The point defect V_Sn in O9P2Sn2Te (P-1, #2) (in the growth that favours it most) was studied in ML-r2SCAN with HSE06 band edges (remark: further charges may be stable), where its formation energy with Fermi level in mid gap equals 2.0 eV. β-Al0.5Ga1.5O3/β-Al1.5In0.5O3 on β-Al1.5In0.5O3(010) was studied in an ML model of a dielectric-dependent hybrid + spin-orbit coupling (remark: this method failed a lab check), where its hole barrier from the first layer into the second equals 0.3 eV. Within ML-DFT (r2SCAN), amorphous Ge25Sb22Te53 (remark: a learned potential made the glass) is found to have a static dielectric constant of 41. the Pb3S15SrTe5 (0 0 1) surface (C2/c, #15) was studied in ML-DFT (r2SCAN), where its ionization energy equals 5.5 eV. YGaO3/LaAlO3 on YSc0.25In0.75O3(001) was studied in an ML model of a dielectric-dependent hybrid + spin-orbit coupling (remark: this method failed a lab check), where its electron barrier from the first layer into the second equals -0.1 eV. Within ML-hybrid DFT (HSE06), the point defect O_S in SSe3Si2 (Cm, #8) (remark: further charges may be stable) is found to have a transition level above valence band (+1/0) of 0.0 eV. A dilute Cr solute in Al (P63/mmc) was studied in ML-DFT (r2SCAN), where its heat of solution from its element equals -0.2 eV. PbZrO3/La0.5Y0.5ScO3 on Ba0.5Pb0.5ZrO3(001) was studied in an ML model of a dielectric-dependent hybrid + spin-orbit coupling (remark: this method failed a lab check), where its hole barrier from the first layer into the second equals 0.7 eV.